NaNF6 in R-3m by ML-r²SCAN => electron mass (in the ab plane) 1.51 m_e
In0.75Ga0.25Sb/In0.125Al0.875Sb on In0.625Ga0.375As(001) by ML-HSE06 + spin-orbit coupling => predicted second layer's gap 1.03 eV
Zr₃Al₃TePd₂ in C2/m by ML-r²SCAN => states at Fermi level 0.493 per eV per atom
HfCdBaTe₄ in Ama2 by ML-r2SCAN+rVV10 and r2SCAN => mean longitudinal polar phonon 15.3 meV
cubic Xe(111)/Ag₂CdSiS₄(010) [Pc] heterostructure by ML-r2SCAN+rVV10 with HSE06 band edges => conduction offset (film less substrate) 2.83 eV
MnCaP₂O₇ in Imma by ML-r²SCAN => hole density of states mass 13.2 m_e
CuGa₂Ge in I4/mmm by ML-r²SCAN => reflectance (550 nm) 82.6 %
L10 NbIr(110)/tetragonal Fe₂B(101) by ML-r2SCAN+rVV10 => contact potential 0.35 eV
Pt₂Ca₃Sb₃ in Cmcm by ML-r²SCAN => cohesive energy with spin-orbit coupling 4.06 eV/atom
Ti₃Cr₆Si₂Ru in I4/mmm by ML-r2SCAN+rVV10 => largest atomic moment 2.24 μB
Al₇CuLa₂ in P4mm by ML-r²SCAN => least unscreened plasma energy over polarisations 2.43 eV
LaCsPo₂ in P6₃/mmc by ML-r2SCAN shifted to the HSE06 gap + spin-orbit coupling => onset of direct absorption at 10 per μm 2.10 eV
MnMoP₂O₈ in P2₁/m by ML-r2SCAN+U and HSE06 => electronic polarisability 15.3 Å³ per formula unit
LiEu(SO4)2 in P-4n2 by ML-r2SCAN shifted to the HSE06 gap => refractive index at 589 nm (along c) 1.79
YCu3Fe in I4mm by ML-r²SCAN => resistivity times mean free path along best axis 13.5 ×10⁻¹⁶ Ω m²
cubic NbN(100)/orthorhombic Ag₂BaSnSe₄(001) by ML-r2SCAN+rVV10 => shortest distance across 2.65 Å
Cs4Pd(AsO4)2 in P-1 by ML-HSE06 => predicted least direct gap 4.04 eV
AlNiY in Pbcm by ML-r²SCAN => unscreened plasma energy of free electrons 3.18 eV
AgErS₂O₈ in P3m1, T/K = 300 by ML-r²SCAN => frequency below which heat is carried (50%) 54.1 cm-1
melilite-type CdBa₂Ge₂O₇ by ML-r2SCAN + spin-orbit coupling => valence spin splitting 0.05 meV
CsBiTeSe in P63mc by ML-r2SCAN and r2SCAN+rVV10 => highest polar longitudinal frequency 168 cm-1
Tl₂RbSbCl₆ in R3 by ML-r2SCAN+rVV10 => electron mass (in the ab plane) 1.57 m_e
K2MgH3Cl in P-1 by ML-r²SCAN => strongest infrared line's intensity 1496 km/mol
glassy Si₀.₇₉Li₀.₁₂Zr₀.₀₉Ox by ML-r2SCAN with HSE06's shift (remark: a learned potential made the glass; this method failed a lab check) => refractive index at 633 nm 1.536
FeCaC in P4/nmm by ML-r2SCAN+rVV10 => hydrostatic bulk modulus 63 GPa
Bi4CuO8 in P1 by ML-HSE06 => predicted least direct gap 1.43 eV
TaRuP in Pnma by ML-r²SCAN => elastic constant (C11) 419 GPa
AuAg₇Pt₄ in P1 by ML-r2SCAN+rVV10 => Young's modulus 126 GPa
CaYZn in I4mm by ML-r²SCAN => lowest plasma frequency 2.22 eV
Hf₂NBi in P6₃/mmc by ML-r²SCAN => density 13.5 g/cm³
RhPt₄Ni₃In₈ in P4/mbm by ML-r²SCAN => states at the Fermi level 0.400 per eV per atom
Pd₂LaCa in Pmc2₁ by ML-r²SCAN => sunlight absorbed by an opaque piece 46.1 %